Surrogate-model predictions

Calculations on Fm-3m YSe(100) on P-3m1 Ag2F(01-11) with estimated r²SCAN+rVV10 yield a work of separation per unit area of 2.21 J m-2.
With estimated r²SCAN+rVV10, we obtain for the fluorite-type PtIn<sub>2</sub>(111)/tetragonal BaTe<sub>3</sub>(101) interface (remark: this method failed a lab check: work of separation) a work of separation per unit area of 0.96 J m-2.
Calculations on the hexagonal VB<sub>2</sub>(10-12)/β′-TaRu(110) interface with estimated r²SCAN+rVV10 yield a work of separation per unit area of 4.96 J m-2.
With estimated r²SCAN+rVV10, we obtain for the orthorhombic Y<sub>3</sub>Ge<sub>5</sub>(011)/cubic AlAs(100) interface (remark: this method failed a lab check: work of separation) a work of separation per unit area of 1.62 J m-2.
Calculations on P4/mmm K2PdCl4(001) on Pca21 ZrO2(100) with estimated r²SCAN+rVV10 yield a work of separation per unit area of 0.25 J m-2.
Calculations on a film of Hf(0001) on ZrO<sub>2</sub>(100) (polar orthorhombic hafnia structure) with estimated r²SCAN+rVV10 (remark: this method failed a lab check: a work of adhesion's change between two substrates) yield an interface separation energy of 2.71 J m-2.
With estimated r²SCAN+rVV10, we obtain for the hexagonal ZnS(10-10) [4H polytype]/ε-GaSe(0001) interface a work of separation per unit area of 0.27 J m-2.
Calculations on the orthorhombic Ni<sub>3</sub>B(010)/TiO<sub>2</sub>(112) [I4<sub>1</sub>/amd] interface with estimated r²SCAN+rVV10 (remark: this method failed a lab check: work of separation) yield a work of separation per unit area of 1.35 J m-2.
With estimated r²SCAN+rVV10, we obtain for the tetragonal MnIr(112)/hexagonal NaO(10-10) interface (remark: this method failed a lab check: work of separation) a work of separation per unit area of 2.78 J m-2.
Calculations on the cubic ScAl<sub>3</sub>(111)/tetragonal CuAl<sub>2</sub>(110) interface with estimated r²SCAN+rVV10 yield a work of separation per unit area of 2.36 J m-2.
With estimated r²SCAN+rVV10, we obtain for the antifluorite Ir<sub>2</sub>P(111)/Ruddlesden-Popper Ba<sub>2</sub>ZrS<sub>4</sub>(001) interface (remark: this method failed a lab check: work of separation) a work of separation per unit area of 1.37 J m-2.
Calculations on R-3m Bi(01-12) on Fm-3m HgPo(110) with estimated r²SCAN+rVV10 yield a work of separation per unit area of 0.78 J m-2.
Calculations on a film of Pb(001) on C-ended Ti<sub>3</sub>AlC(111) (antiperovskite structure) with estimated r²SCAN+rVV10 (remark: this method has passed no lab check, and failed one on pairs that react) yield an interface separation energy of 1.68 J m-2.
Calculations on the fcc Ag(111)/orthorhombic CoGe<sub>2</sub>(201) interface with estimated r²SCAN+rVV10 yield a work of separation per unit area of 1.86 J m-2.
Calculations on Fm-3m Ir2P(100) on Pm-3m LaSn3(100) with estimated r²SCAN+rVV10 yield a work of separation per unit area of 3.59 J m-2.
With estimated r²SCAN+rVV10, we obtain for Cmcm Gd3NbO7(100) on Fm-3m Cs2PbCl6(110) a work of separation per unit area of 1.56 J m-2.